Estimated by a model fitted to DFT

[ML-estimated r2SCAN+rVV10] Im-3m Nb(100) on top of Fm-3m SrTe(100) (remark: this method failed a lab check: work of separation): W_sep = 1.27 J m⁻²
[ML-estimated r2SCAN+rVV10] Fm-3m Ag(111) on C2/m SrBi2O4(100) (remark: this method failed a lab check: work of separation): W_sep = 0.56 J m⁻²
[ML-estimated r2SCAN+rVV10] Im-3m Cr(110) on Im-3m Li(110): W_sep = 2.19 J m⁻²
[ML-estimated r2SCAN+rVV10] Fm-3m Al(100) on top of Fd-3m MgIn2S4(100) (remark: this method failed a lab check: work of separation): W_sep = 1.05 J m⁻²
[ML-estimated r2SCAN+rVV10] R-3m Sb(0001) on top of I4/mcm Ir3Si(110): W_sep = 2.8 J m⁻²
[ML-estimated r2SCAN+rVV10] I4/mmm TaNi2(112) on top of Fm-3m ScAs(100): W_sep = 2.53 J m⁻²
[ML-estimated r2SCAN+rVV10] R-3m MoB2(01-12) on top of Pm-3m YPt3(100): W_sep = 4.3 J m⁻²
[ML-estimated r2SCAN+rVV10] R-3m PtCoO2(0001) on top of R-3 ZnGeO3(0001) (remark: this method failed a lab check: work of separation): W_sep = 2.84 J m⁻²
[ML-estimated r2SCAN+rVV10] I-4 Zr3Te(100) on top of C2/c Cu6Sn5(110): W_sep = 2.66 J m⁻²
[ML-estimated r2SCAN+rVV10] Fm-3m BaF2(110) on top of C2/c BiVO4(110): W_sep = 0.7 J m⁻²
[ML-estimated r2SCAN+rVV10] Pm-3m SrZrO3(100) on top of Fd-3m Ge(111): W_sep = 1.03 J m⁻²
[ML-estimated r2SCAN+rVV10] TiAl(101) bonded to TiN(110) (remark: this method has passed no lab check, and failed one on pairs that react): W_sep = 3.48 J m⁻²
[ML-estimated r2SCAN+rVV10] R-3m RbLaS2(0001) on top of P-3m1 CaMg2Bi2(0001): W_sep = 0.19 J m⁻²
[ML-estimated r2SCAN+rVV10] P213 CoSi(110) on P63mc AlN(10-10) (remark: this method failed a lab check: work of separation): W_sep = 1.82 J m⁻²
[ML-estimated r2SCAN+rVV10] Im-3m Ir3Ge7(100) on top of Fm-3m BaO(100) (remark: this method failed a lab check: work of separation): W_sep = 1.06 J m⁻²
[ML-estimated r2SCAN+rVV10] Cmce CoGe2(201) on top of Fm-3m Na2O(110) (remark: this method failed a lab check: work of separation): W_sep = 1.37 J m⁻²
[ML-estimated r2SCAN+rVV10] Im-3m V(110) on top of Fm-3m CaO(100) (remark: this method failed a lab check: work of separation): W_sep = 1.43 J m⁻²
[ML-estimated r2SCAN+rVV10] RuAl(110) bonded to CoSi(001) (remark: this method has passed no lab check, and failed one on pairs that react): W_sep = 4.22 J m⁻²
[ML-estimated r2SCAN+rVV10] P-6m2 WC(11-20) on Fm-3m K2SiF6(110) (remark: this method failed a lab check: work of separation): W_sep = 0.57 J m⁻²
[ML-estimated r2SCAN+rVV10] P63/mmc NiSb(10-11) on top of P-6m2 ZrTe(10-10): W_sep = 1.17 J m⁻²
[ML-estimated r2SCAN+rVV10] Fd-3m MgCu2(111) on top of P63/mmc Cr2AlC(0001): W_sep = 4.32 J m⁻²
[ML-estimated r2SCAN+rVV10] I-4 Ni3P(110) on top of P4/mmm BaNb4O6(100): W_sep = 2.68 J m⁻²
[ML-estimated r2SCAN+rVV10] I4/mcm W2B(101) on top of P63/mmc Cd(10-10): W_sep = 2.59 J m⁻²
[ML-estimated r2SCAN+rVV10] Cu(001) bonded to rutile-structured GeO2(101) (remark: this method failed a lab check: a work of adhesion's change between two substrates): W_sep = 1.68 J m⁻²